Approximate values: calculated results with some random noise added.

Our approximate HSE06 estimate of the migration barrier along [0 0 1] for vanadium migration by the interstitial mechanism in ZrSiO4 (I41/amd, zircon-type, charge +2, unpaired electrons: 3) is about 0.47 eV.
This section concerns the junction between the In<sub>0.5</sub>Ga<sub>0.5</sub>P layer and the underlying (001)-oriented GaAs, whose CBO (In<sub>0.5</sub>Ga<sub>0.5</sub>P relative to GaAs) in approximate HSE06 is 0.20 eV.
If approximate HSE06 is used for H as an interstitial at the interface of Al0.25Ga0.75As on GaAs(001) (1.56×10¹⁴ per cm²), the resulting segregation energy from bulk Al<sub>0.25</sub>Ga<sub>0.75</sub>As is about 0.00 eV.
Turning to Cd incorporated on Ga or In sites at the In<sub>0.25</sub>Ga<sub>0.75</sub>N/GaN(0001) heterojunction interface (2.85×10¹⁴ per cm²) (remark: a nearly equal site gives another shift), the approximate r²SCAN E(dopant in In<sub>0.25</sub>Ga<sub>0.75</sub>N) − E(dopant in GaN) amounts to about -0.4 eV.
The table lists the approximate r²SCAN activation energy of the diffusion coefficient for Au migration by the vacancy mechanism in Ti (P63/mmc, hcp, on Ti's site, paired with a vacancy of Ti) as about 2.5 eV.
In approximate HSE06, the association energy (Ge<sub>In</sub><sup>+</sup> + Zn<sub>In</sub><sup>0</sup> -> (Ge<sub>In</sub>-Zn<sub>In</sub>)<sup>+</sup>, energy cost of separating the pair) associated with In-site Zn complexed with In-site Ge in bixbyite indium oxide is 0.81 eV.
We report the approximate r²SCAN unrelaxed W<sub>ad</sub> for a film of crystalline zirconium nitride on hafnium silicate, with 7 O/nm² at the interface (remark: a learned potential made the glass) as about 3.3 J m⁻².
For the energy barrier for migration within the (0 0 1) plane of Ag<sub>i</sub> migration in wurtzite beryllium oxide (P6<sub>3</sub>mc, q = +1) (remark: In r2SCAN a form with the displaced host atom further from the guest, or the host further rearranged, lies up to 0.2 eV below the lowest compact form), approximate HSE06 yields 0.69 eV.
With the approximate r²SCAN functional, the max. E<sub>TS</sub> over solute jumps for the N–vacancy pair moving on the O sublattice in rutile tin dioxide (P4<sub>2</sub>/mnm, q = +1) works out to about 2.1 eV.
The approximate r2SCAN with hybrid band edges prediction for the hole tunneling barrier of Si<sub>x</sub>Hf<sub>1−x</sub>O<sub>2</sub> (x = 0.8) on a single-layer tungsten diselenide substrate (remark: a learned potential made the glass; this method failed its lab check) is about 4.78 eV.
